Estimates, from a fitted model

ML-estimated ionization potential [eV]:
RbSrC3N3O3 = 6.84
Cu3TeS3 (P2_12_12_1, #19) = 5.44
HfNiS3 = 6.38
Zn2O = 5.93
Mg2OsSe6 = 5.68
SnSb2H5CBr3 (Amm2, #38) = 5.72
Sr4B2Se3S4 = 5.60
Zn(BeAs)2 = 4.85
Ca3Ga2Sb6CoSe16 = 5.47
Se0.97Te0.03 = 5.87
ZrSe0.91S1.09 = 6.55
Cs4SrZn2Si2P6 = 2.68
La3Fe0.15Ga4.85O12 (I-43m, #217) = 6.18
CoBSeC = 5.31
Ba5As6Sn2 = 3.41
Zn0.9Sn1.1N2 = 5.90
Cd3Te2Se = 6.03
TlAg6Bi3Se8 = 5.45
Bi0.96Sb0.04I3 = 6.36
In3Ga4Sb7 = 4.82
CsCdTe3C3N3 = 6.23
CuCNO = 6.33
Dy2Fe2GeO7 = 4.54
KCd0.11Mg0.89Sb = 3.64
K2NaAg3C6O6 = 5.67
Li3SmAs2 = 4.19
Eu0.99Ba0.01O = 2.72
Rb2Eu3In2I14 = 5.47
Be1.9Ca0.1SiO4 = 8.18
Br3N = 7.14